# Estimates from a network trained on simulations for known or invented materials (not calculations)

Calculations on Be₂Ag₂Ba₃P₄ in P3̄m1, no. 164 with ML-r²SCAN+rVV10 yield a shear modulus of 38 GPa.
Calculations on amorphous Sb41Te34S25 with ML-r²SCAN+rVV10 (remark: a learned potential made the glass) yield a ΔE_form of -0.1 eV per atom.
Calculations on IrTh₂Br₂ in R3̄m, no. 166 with ML-r²SCAN+rVV10 yield a formation energy of -1.5 eV per atom.
Calculations on the (203̄) face of SnC₂O₄ in C2/c, no. 15 (from the bulk band edges) with ML-r²SCAN+rVV10 yield an E_vac − E_VBM of 6.5 eV.
With ML-r2SCAN, we obtain for Sc₅AgSe₈ in F4̄3m, no. 216 a shear modulus of 17 GPa.
Calculations on cubic RuSe₂(100)/hexagonal NbN(101̄0) with ML-r²SCAN+rVV10 (remark: this method failed a lab check) yield a work of separation of 1.0 J m-2.
Calculations on an Ag(001) coating on Bi₂O₃(1̄01) (bismite structure) with ML-r²SCAN+rVV10 (remark: this method failed a lab check) yield a work of separation of 0.6 J m-2.
With ML-r2SCAN, we obtain for the (112̄0) face of Ga₂Li₃ in R3̄m, no. 166 an energy of fluorine adsorption with the regularized-restored SCAN (r²SCAN) functional of -2.4 eV.
With ML-r2SCAN, we obtain for the (0001) face of Mn₂SbSe in P6̄m2, no. 187 a work function φ of 5.0 eV.
Calculations on GaAuMn₂ in Fm3̄m, no. 225 with ML-r2SCAN yield an estimated electronic band gap of 0.0 eV.
Calculations on Li₃CsSe₂ in C2/m, no. 12 with ML-G0W0 with spin-orbit coupling yield an estimated electronic band gap of 4.4 eV.
Calculations on Bi(0001) on YAlO3(100) (orthorhombic perovskite structure) with ML-r²SCAN+rVV10 with HSE06 band edges yield an n-SBH of 3.6 eV.
Calculations on Sn₃Ag₁₂Mg₂₁Sr in Pm3̄n, no. 223 with ML-r2SCAN yield a shear modulus of 28 GPa.
With ML-r²SCAN+rVV10, we obtain for glassy W-Na-O (cation ratio W:Na = 91:9) (remark: a learned potential made the glass) a material density of 5.3 g/cm³.
With ML-r²SCAN+rVV10, we obtain for amorphous Sn33Mg31In25W11 oxide (remark: a learned potential made the glass) a material density of 6.0 g/cm³.
With ML-HSE06, we obtain for interstitial H in WS2 in R3m (remark: further charges may be stable) a (+/0) charge transition level above the VBM of 1.1 eV.
Calculations on MgSr₄Ba₂Ge₂O₉ in Cc, no. 9 with ML-r2SCAN yield a formation energy of -2.6 eV per atom.
With ML-r2SCAN, we obtain for LaMg4Pd in Cmcm an ωp of 3.7 eV.
Calculations on bilayer CrSe₂ with ML-r²SCAN+rVV10 (remark: this method failed a lab check) yield a work of separation of 0.44 J m-2.
Calculations on CePbBa₂O₆ in R3̄, no. 148 with ML-HSE06 yield an estimated electronic band gap of 3.7 eV.
Calculations on Na5InSe4 in P-1 with ML-r²SCAN+rVV10 and HSE06 yield a clamped-ion dielectric permittivity ε(∞) of 4.1.
With ML-r2SCAN, we obtain for Re₃Tl₂Li₃S₁₂I₂O₈ in P2/c, no. 13 a shear modulus of 7 GPa.
Calculations on the (0001) face of AuGaS₃ in R3̄, no. 148 with ML-r2SCAN yield an E_vac − E_VBM of 6.4 eV.
Calculations on the (112̄3) face of Ag₇Fe₆VLi₃ in P6̄m2, no. 187 with ML-r2SCAN yield a work function φ of 3.9 eV.
With ML-r2SCAN, we obtain for the (101̄7) face of Fe₉Hf₂Th in R3̄m, no. 166 a work function φ of 3.8 eV.
With ML-PBEsol, we obtain for the (201) face of Th₅AsSe₄ in Fm3̄, no. 202 an E_surf of 0.9 J m-2.
With an ML model of a dielectric-dependent hybrid + SOC, we obtain for the interface of PbHfO₃ with La₀.₅Bi₀.₅Sc₀.₅In₀.₅O₃ on a (001) CaTiO₃ substrate (remark: this method failed a lab check) a barrier height for electrons going from PbHfO₃ to La₀.₅Bi₀.₅Sc₀.₅In₀.₅O₃ of 0.9 eV.
Calculations on glassy boron aluminum silicon oxide (B₀.₄₂Al₀.₄Si₀.₁₈O₁.₅₉) with ML-r²SCAN+rVV10 (remark: a learned potential made the glass) yield a ΔE_form of -2.8 eV per atom.
With ML-r2SCAN, we obtain for MoBi₃Mg₃O₄ in R3̄m, no. 166 a formation energy of -1.7 eV per atom.
Calculations on a hexagonal AlB₂(101̄1) contact to tetragonal CsAuCl₃(112) with ML-r²SCAN+rVV10 with HSE06 band edges (remark: this method failed a lab check) yield an n-SBH of 0.0 eV.
With ML-r²SCAN+rVV10, we obtain for In₄Cd₂Al₂Te₂P₄Se₃ in P1, no. 1 an average electron effective mass of 0.15 m₀.
With ML-r2SCAN, we obtain for the (101) face of In₂AsP in I4̄2d, no. 122 an E_surf of 0.8 J m-2.